| Formula | Symmetry | Method | Conduction-band effective mass [m_e] |
|---|---|---|---|
| AlSnAsO6 | P-31c | ML-r2SCAN+rVV10 | 0.3 |
| K₅Tl₅Bi₂Pb₂Br₂₀ | P3̄1c | ML-r2SCAN+rVV10 | 0.8 |
| SrNb₂O₆ | C2 | ML-DFT-r2SCAN | 1.8 |
| Sr₃Ga₂O₆ | I4/mmm | ML-r2SCAN, without spin-orbit coupling, over all directions | 0.4 |
| Ta₂O₃(SO₃)₂ | P2₁/c | ML-DFT-r2SCAN | 2.4 |
| V₆Rh₇Bi₇ | P1 | ML-r2SCAN+rVV10 | 1.8 |
| C₉H₄Zn₂N₂P₃ | C2/c | ML-r2SCAN+rVV10 | 4 |
| Sc₃NiAlS₇ | P6₃ | ML-DFT-r2SCAN | 5 |
| V₃CrBr₃Cl₈ | Cm | ML-r2SCAN+U+rVV10 | 8 |
| LiMnVF₆ | P4/mcc | ML-r2SCAN+U | 23 |
| Na3Al3Te2O12 | Ia-3d | ML-DFT-r2SCAN | 0.5 |
| MgTiCu₄Te₂O₁₂ | C2 | ML-DFT-r2SCAN | 1.9 |
| Mg₁₀VO₁₂ | C2 | ML-r2SCAN+U | 12 |
| BaMgPF | P-1 | ML-HSE06 with spin-orbit coupling where it matters, over all directions | 0.5 |
| Mg₂AlTl₄In₁₁S₂₂ | P1̄ | ML-r2SCAN+rVV10 | 0.7 |
| Ni₅P₃RhO₁₄ | Cmcm | ML-r2SCAN+U | 9 |
| ordered KTe₀.₅Se₁.₅ | P3̄ | ML-r2SCAN+rVV10, without spin-orbit coupling, over all directions | 1.0 |
| Rb₂GdYSi₂Se₆ | P2₁/c | ML-r2SCAN+rVV10 | 1.7 |
| LiTaWO₆ | P4₂nm | ML-DFT-r2SCAN | 1.9 |
| MgGeSb₂ | I4̄2d | ML-HSE06 with spin-orbit coupling where it matters, over all directions | 0.19 |
| CoSc₅Nb₆O₂₄ | P1̄ | ML-DFT-r2SCAN | 14 |
| La₂SF₄ | R3̄m | ML-r2SCAN+rVV10, without spin-orbit coupling, over all directions | 5 |
| CH₅PO₃N₂ | P1̄ | ML-r2SCAN+rVV10 | 4 |
| Sr₃RuV₂O₉ | C2 | ML-r2SCAN+U | 1.8 |